Estimated by a model fitted to DFT

When the fcc Pd (111)/fcc Ag (111) interface is calculated with ML-predicted r²SCAN+rVV10, the separation work is 3 J/m2. We ran ML-predicted r²SCAN+rVV10 on the orthorhombic Ag2BaSnS4 (100)/β-NaN3 (01-12) interface and found that its separation work is 0.3 J/m2. We ran ML-predicted r²SCAN+rVV10 on the tetragonal CuInSe2 (110)/β-PbF2 (110) interface and found that its separation work is 0.6 J/m2. We ran ML-predicted r²SCAN+rVV10 on the hexagonal NdGa2 (0001)/tetragonal TiSb2 (112) interface and found that its separation work is 2.3 J/m2. When the tetragonal Cu2CdGeSe4 (103)/orthorhombic RuP2 (010) interface is calculated with ML-predicted r²SCAN+rVV10, the separation work is 1 J/m2. We ran ML-predicted r²SCAN+rVV10 on a Co (0001)/rutile-type GeO2 (100) stack (remark: this method failed a lab check: a work of adhesion's change between two substrates) and found that its ideal work of separation (W_sep) is 1.3 J/m2. We ran ML-predicted r²SCAN+rVV10 on the bcc Mo (110)/cubic NaBr (100) interface (remark: this method failed a lab check: work of separation) and found that its separation work is 0.5 J/m2. When the tetragonal NbAs (001)/cubic FeSi (100) interface is calculated with ML-predicted r²SCAN+rVV10 (remark: this method failed a lab check: work of separation), the separation work is 4.4 J/m2. We ran ML-predicted r²SCAN+rVV10 on the tetragonal Ta2Si (101)/cubic LaSb (100) interface and found that its separation work is 1.9 J/m2. When the monoclinic Pd7Se2 (001)/trigonal Ni2In3 (10-10) interface is calculated with ML-predicted r²SCAN+rVV10, the separation work is 2.6 J/m2. When the rhombohedral NiS (11-20)/tetragonal Y2BiO2 (001) interface is calculated with ML-predicted r²SCAN+rVV10, the separation work is 2.8 J/m2. When the monoclinic Pd5B2 (100)/rock-salt InTe (110) interface is calculated with ML-predicted r²SCAN+rVV10, the separation work is 2 J/m2. When the cubic Co2MnSi (111)/orthorhombic SnS (100) interface is calculated with ML-predicted r²SCAN+rVV10 (remark: this method failed a lab check: work of separation), the separation work is 2 J/m2. We ran ML-predicted r²SCAN+rVV10 on the MAX-phase Ti2AlN (10-10)/TiSi2 (001) [Cmcm] interface and found that its separation work is 1.9 J/m2. When the fcc Rh (110)/orthorhombic BaTiO3 (010) interface is calculated with ML-predicted r²SCAN+rVV10 (remark: this method failed a lab check: work of separation), the separation work is 1.4 J/m2. When Pm-3m Fe4N(100) on Fm-3m Cu(111) is calculated with ML-predicted r²SCAN+rVV10, the separation work is 3.7 J/m2. We ran ML-predicted r²SCAN+rVV10 on the hcp Tl (0001)/cubic KMnF3 (100) interface (remark: this method failed a lab check: work of separation) and found that its separation work is 0.5 J/m2. When a CuPd (110)/TaB (101) stack is calculated with ML-predicted r²SCAN+rVV10 (remark: this method has passed no lab check, and failed one on pairs that react), the ideal work of separation (W_sep) is 3.8 J/m2. We ran ML-predicted r²SCAN+rVV10 on the hexagonal AuSn (10-11)/hexagonal ZrNi3 (0001) interface and found that its separation work is 2.7 J/m2. We ran ML-predicted r²SCAN+rVV10 on Pnma NiGe(101) on I222 Ag2BaSnS4(010) (remark: this method failed a lab check: work of separation) and found that its separation work is 1.3 J/m2. When the rhombohedral SmSI (0001)/PbFCl-type NdOCl (001) interface is calculated with ML-predicted r²SCAN+rVV10, the separation work is 0.2 J/m2. When the hexagonal NiSb (0001)/proustite Ag3AsS3 (11-20) interface is calculated with ML-predicted r²SCAN+rVV10 (remark: this method failed a lab check: work of separation), the separation work is 1.8 J/m2. When P42/mnm SnO2(101) on Cmc21 Al4CO4(010) is calculated with ML-predicted r²SCAN+rVV10, the separation work is 2.2 J/m2. We ran ML-predicted r²SCAN+rVV10 on the β-W (100)/cubic PtAl (111) interface and found that its separation work is 4.7 J/m2. We ran ML-predicted r²SCAN+rVV10 on Pm-3m LaPb3(100) on Pm-3m TbMg(100) and found that its separation work is 2.1 J/m2. We ran ML-predicted r²SCAN+rVV10 on the cubic SiC2N4 (110)/orthorhombic KO (110) interface and found that its separation work is 0.6 J/m2. When the hexagonal Nb3Se4 (11-20)/hexagonal Hf3Al3C5 (0001) interface is calculated with ML-predicted r²SCAN+rVV10, the separation work is 1.5 J/m2. When the orthorhombic FeAl6 (001)/hexagonal Mg (0001) interface is calculated with ML-predicted r²SCAN+rVV10, the separation work is 1.5 J/m2. When the monoclinic Ag2SiS3 (10-1)/hexagonal InGaO3 (0001) interface is calculated with ML-predicted r²SCAN+rVV10, the separation work is 0.8 J/m2. When Fm-3m LaTe(100) on Fm-3m BaSe(100) is calculated with ML-predicted r²SCAN+rVV10 (remark: this method failed a lab check: work of separation), the separation work is 1 J/m2. When the rock-salt NiO (100)/rhombohedral CuFeO2 (01-12) interface is calculated with ML-predicted r²SCAN+rVV10, the separation work is 1.9 J/m2. When the C15 HfMo2 (111)/rhombohedral KLaTe2 (0001) interface is calculated with ML-predicted r²SCAN+rVV10 (remark: this method failed a lab check: work of separation), the separation work is 0.4 J/m2.